Machine-learning estimates, not calculations

With ML-r2SCAN+rVV10, we obtain for orthorhombic K2Se3(110) deposited on monoclinic MgGeO3(11-1) a W_sep of 0.68 J/m^2. Calculations on R3c Ag3AsSe3(11-20) on Cmc21 Y3GaO6(110) with ML-r2SCAN+rVV10 yield a W_sep of 0.64 J/m^2. With ML-r2SCAN+rVV10, we obtain for cubic CaO(100) deposited on orthorhombic BaH2(001) a W_sep of 0.66 J/m^2. With ML-r2SCAN+rVV10, we obtain for cubic Ta(111) deposited on cubic Pt(100) a W_sep of 6.67 J/m^2. With ML-r2SCAN+rVV10, we obtain for rhombohedral NiS(11-20) deposited on trigonal HfS2(0001) (remark: this method failed a lab check: work of separation) a W_sep of 0.29 J/m^2. With ML-r2SCAN+rVV10, we obtain for tetragonal IrO2(101) deposited on tetragonal TiAl3(101) a W_sep of 4.9 J/m^2. Calculations on P6422 TaSi2(10-10) on P63/mmc Zr2InN(10-10) with ML-r2SCAN+rVV10 yield a W_sep of 2.77 J/m^2. With ML-r2SCAN+rVV10, we obtain for cubic Cr(110) deposited on orthorhombic Cs2P3(111) (remark: this method failed a lab check: work of separation) a W_sep of 1.5 J/m^2. With ML-r2SCAN+rVV10, we obtain for rhombohedral HgIn(10-14) deposited on tetragonal ThSiO4(100) (remark: this method failed a lab check: work of separation) a W_sep of 0.8 J/m^2. Calculations on orthorhombic ScGe(010) deposited on tetragonal V8N(110) with ML-r2SCAN+rVV10 yield a W_sep of 2.94 J/m^2. With ML-r2SCAN+rVV10, we obtain for orthorhombic ScSi(001) deposited on tetragonal W5Si3(100) a W_sep of 2.2 J/m^2. Calculations on tetragonal NbIr(110) deposited on hexagonal Zn(0001) with ML-r2SCAN+rVV10 yield a W_sep of 3.02 J/m^2.